Estimates for ideal, clean interfaces

compound, theory, remark, ideal work of separation [J m-2]
film of NbGa3(112) on MgB2(0001), surrogate r²SCAN+rVV10, -, 3.84
film of β-Co(111) on NiSi2(110), surrogate r²SCAN+rVV10, -, 3.82
film of PtGe(001) on CoGe2(201), surrogate r²SCAN+rVV10, -, 2
film of Nb2AlC(10-10) on Ti5Si3(10-11), surrogate r²SCAN+rVV10, -, 3.13
SrHfO3(001)–Cu(111) interface, surrogate r²SCAN+rVV10, this method failed a lab check: a work of adhesion's change between two substrates, 1.15
film of Ca(100) on PtAl(100), surrogate r²SCAN+rVV10, -, 2.25
film of BiOBr(001) on CaHI(001), surrogate r²SCAN+rVV10, -, 0.33
film of Ba3SiO5(001) on CdO(100), surrogate r²SCAN+rVV10, -, 0.7
film of TmIn3(111) on NdSb(100), surrogate r²SCAN+rVV10, -, 1.14
Pm-3m RuAl(100) on F-43m VFeSb(110), surrogate r²SCAN+rVV10, this method failed a lab check: work of separation, 4.48
film of LaScO3(001) on Cu3VSe4(110), surrogate r²SCAN+rVV10, -, 0.89
Cmcm ZrTe5(010) on P63/mmc Ti2AlC(0001), surrogate r²SCAN+rVV10, -, 2.39